Estimates for ideal, clean interfaces

We ran surrogate r2SCAN+rVV10 on Pa-3 CuS2(100) on Pm-3n Nb3Au(100) and found that its work of separation is 3.85 J/m2. When niobium phosphide (001) grown on Ag₂BaGeS₄(100) is calculated with surrogate r2SCAN+rVV10 (remark: this method failed a lab check: work of separation), the work of separation is 2.23 J/m2. We ran surrogate r2SCAN+rVV10 on barium triselenide (101) grown on rhombohedral indium monoselenide (0001) and found that its work of separation is 0.29 J/m2. We ran surrogate r2SCAN+rVV10 on calcium sulfide (100) grown on strontium cyanamide (011̄2) and found that its work of separation is 0.85 J/m2. We ran surrogate r2SCAN+rVV10 on V₃B₂(110) grown on SrTl(100) and found that its work of separation is 2.62 J/m2. When Pa-3 PdAs2(100) on Cmcm ZrSi(010) is calculated with surrogate r2SCAN+rVV10, the work of separation is 1.8 J/m2. We ran surrogate r2SCAN+rVV10 on zirconium tritelluride (001) grown on SrZnF₄(001) (remark: this method failed a lab check: work of separation) and found that its work of separation is 0.3 J/m2. We ran surrogate r2SCAN+rVV10 on Pm-3m ZrIr3(100) on Pmc21 AlInN2(110) [wurtzite (10-10)] (remark: this method failed a lab check: work of separation) and found that its work of separation is 2.94 J/m2. When Ir₄Si₅(001) grown on Mg₂PN₃(100) is calculated with surrogate r2SCAN+rVV10 (remark: this method failed a lab check: work of separation), the work of separation is 1.88 J/m2. When PdCu₃(100) grown on orthorhombic cesium lead bromide (010) is calculated with surrogate r2SCAN+rVV10 (remark: this method failed a lab check: work of separation), the work of separation is 0.92 J/m2. We ran surrogate r2SCAN+rVV10 on Fm-3m LaTe(100) on Pnnm OsSb2(101) (remark: this method failed a lab check: work of separation) and found that its work of separation is 1.82 J/m2. When strontium bismuth tantalate (100) grown on silver bromide (100) is calculated with surrogate r2SCAN+rVV10, the work of separation is 0.69 J/m2. We ran surrogate r2SCAN+rVV10 on nickel ditelluride (0001) grown on indium(110) and found that its work of separation is 0.7 J/m2. We ran surrogate r2SCAN+rVV10 on tantalum nitride (112̄0) (P6̄2m) grown on silicon(100) (remark: this method failed a lab check: work of separation) and found that its work of separation is 2.27 J/m2. We ran surrogate r2SCAN+rVV10 on P4132 Nb3Al2C(110) on Fm-3m KH(110) (remark: this method failed a lab check: work of separation) and found that its work of separation is 1.2 J/m2. When BaAg₂(011) grown on aluminum(110) is calculated with surrogate r2SCAN+rVV10, the work of separation is 1.26 J/m2. When Ti₄O₅(001) grown on MgPd(100) is calculated with surrogate r2SCAN+rVV10, the work of separation is 2.15 J/m2. When vanadium nitride (100) grown on Ru₅Si₃(010) is calculated with surrogate r2SCAN+rVV10, the work of separation is 2.01 J/m2. We ran surrogate r2SCAN+rVV10 on bismuth(011̄2) grown on lithium zinc phosphide (110) (remark: this method failed a lab check: work of separation) and found that its work of separation is 0.5 J/m2. When VRh₃(100) grown on tribarium silicate (001) is calculated with surrogate r2SCAN+rVV10 (remark: this method failed a lab check: work of separation), the work of separation is 1.59 J/m2. When P-3m1 Ni2In3(10-10) on P-3m1 Mg3Sb2(10-11) is calculated with surrogate r2SCAN+rVV10 (remark: this method failed a lab check: work of separation), the work of separation is 1.33 J/m2. When the sodium(110)/dimolybdenum carbide (110) interface is calculated with surrogate r2SCAN+rVV10 (remark: this method has passed no lab check, and failed one on pairs that react), the work of separation is 1.38 J/m2. We ran surrogate r2SCAN+rVV10 on tetragonal molybdenum dioxide (001) grown on rubidium bromide (100) (remark: this method failed a lab check: work of separation) and found that its work of separation is 0.82 J/m2. When boron phosphide (110) grown on zinc telluride (110) is calculated with surrogate r2SCAN+rVV10, the work of separation is 0.72 J/m2.